ML estimates:

We ran ML-r²SCAN on hexagonal Cu1 K1 Mn1 S2 in #186 (calculated at 300 K) and found that its κ_ph ∥ c is 1.2 W m-1 K-1.
We ran ML-r²SCAN on InSi3C3Sb in Pm (at 300 K) and found that its κ_ph ∥ c is 21 W m-1 K-1.
We ran ML-r2SCAN+rVV10 on Ca2OTe in P4/nmm (at 300 K) and found that its κ_ph ∥ c is 3.4 W m-1 K-1.
We ran ML-r2SCAN+U on rhombohedral Mg3 O6 Te1 in #148 (calculated at 300 K) and found that its κ_ph ∥ c is 8 W m-1 K-1.
We ran ML-r2SCAN+rVV10 on orthorhombic Ag1 Hf1 S4 Sc1 in #74 (calculated at 300 K) and found that its κ_ph ∥ c is 2.5 W m-1 K-1.
We ran ML-r²SCAN on rhombohedral Fe1 Li1 S2 in #166 (calculated at 300 K) and found that its κ_ph ∥ c is 2.0 W m-1 K-1.
When orthorhombic O10 Ta2 Ti1 U1 in #70 (calculated at 300 K) is calculated with ML-r²SCAN, the κ_ph ∥ c is 2.3 W m-1 K-1.
We ran ML-r2SCAN+U on orthorhombic Li2 Ni1 O2 in #71 (calculated at 300 K) and found that its κ_ph ∥ c is 21 W m-1 K-1.
We ran ML-r2SCAN+U on monoclinic F4 Rb1 V1 in #13 (calculated at 300 K) and found that its κ_ph ∥ c is 2.0 W m-1 K-1.
We ran ML-r2SCAN+U on tetragonal Cs2 O9 V4 in #122 (calculated at 300 K) and found that its κ_ph ∥ c is 0.8 W m-1 K-1.
When orthorhombic Al4 Na8 Ni3 O13 in #71 (calculated at 300 K) is calculated with ML-r2SCAN+U, the κ_ph ∥ c is 4 W m-1 K-1.
We ran ML-r2SCAN+U on monoclinic Cr2 O12 S3 in #15 (calculated at 300 K) and found that its κ_ph ∥ c is 2.2 W m-1 K-1.
When triclinic K2 O8 V3 in #2 (calculated at 300 K) is calculated with ML-r2SCAN+U, the κ_ph ∥ c is 0.9 W m-1 K-1.
When NCrSbO6 in P42nm (at 300 K) is calculated with ML-r2SCAN+U, the κ_ph ∥ c is 26 W m-1 K-1.
When monoclinic Ho1 Nb1 O4 in #13 (calculated at 300 K) is calculated with ML-r²SCAN, the κ_ph ∥ c is 7 W m-1 K-1.
When monoclinic Cs1 F4 V1 in #13 (calculated at 300 K) is calculated with ML-r2SCAN+U, the κ_ph ∥ c is 2.0 W m-1 K-1.
We ran ML-r2SCAN+U on orthorhombic Fe2 Mg1 O8 Pb1 Y2 in #62 (calculated at 300 K) and found that its κ_ph ∥ c is 2.5 W m-1 K-1.
We ran ML-r2SCAN+U on Ba4FeNbO8 in Cmmm (at 300 K) and found that its κ_ph ∥ c is 4 W m-1 K-1.
We ran ML-r²SCAN on rhombohedral C3 O6 Sc2 in #167 (calculated at 300 K) and found that its κ_ph ∥ c is 5 W m-1 K-1.
We ran ML-r²SCAN on rhombohedral In1 La1 O6 Sr3 in #167 (calculated at 300 K) and found that its κ_ph ∥ c is 4 W m-1 K-1.
We ran ML-r²SCAN on rhombohedral Cr1 I4 Mg1 Mn1 in #146 (calculated at 300 K) and found that its κ_ph ∥ c is 0.9 W m-1 K-1.
When tetragonal I1 O1 Sm1 in #129 (calculated at 300 K) is calculated with ML-r2SCAN+rVV10, the κ_ph ∥ c is 0.9 W m-1 K-1.
We ran ML-r²SCAN on tetragonal Cr1 Cu1 S4 Zr1 in #141 (calculated at 300 K) and found that its κ_ph ∥ c is 5 W m-1 K-1.
When monoclinic La1 Li1 O5 U1 in #14 (calculated at 300 K) is calculated with ML-r²SCAN, the κ_ph ∥ c is 3.0 W m-1 K-1.